ML-r²SCAN+rVV10 predicts that monolayer phosphorene on Re(0001) has a work of adhesion W_adh for rigid separation of 3.81 J/m².
ML-r²SCAN+rVV10 predicts that single-layer h-BN/TiN(110) has a work of adhesion W_adh for rigid separation of 0.73 J/m².
ML-r²SCAN+rVV10 predicts that single-layer BiOBr/Cr(110) has a work of adhesion W_adh for rigid separation of 0.90 J/m².
ML-r²SCAN+rVV10 predicts that single-layer MoS2/Cr(100) has a work of adhesion W_adh for rigid separation of 3.39 J/m².
ML-r²SCAN+rVV10 gives single-layer Bi2Te3/Pd(111) a work of adhesion W_adh for rigid separation of 1.86 J/m².
ML-r²SCAN+rVV10 predicts that monolayer ZrNCl on Cd(10-10) has a work of adhesion W_adh for rigid separation of 0.29 J/m².
ML-r²SCAN+rVV10 gives monolayer GaTe on PdTe2 a work of adhesion W_adh for rigid separation of 0.26 J/m².
ML-r²SCAN+rVV10 predicts that monolayer α-In2Se3 (tetrahedral In down) on Sn(101) has a work of adhesion W_adh for rigid separation of 0.28 J/m².
ML-r²SCAN+rVV10 predicts that single-layer GaS/AuIn2(111) has a work of adhesion W_adh for rigid separation of 0.28 J/m².
ML-r²SCAN+rVV10 gives single-layer Bi2Se3/Ti(11-20) a work of adhesion W_adh for rigid separation of 6.17 J/m².
ML-r²SCAN+rVV10 gives monolayer WSSe (Se side down) on Tl(10-10) a work of adhesion W_adh for rigid separation of 0.37 J/m².
ML-r²SCAN+rVV10 gives single-layer SnO/Cu3Au(111) a work of adhesion W_adh for rigid separation of 1.19 J/m².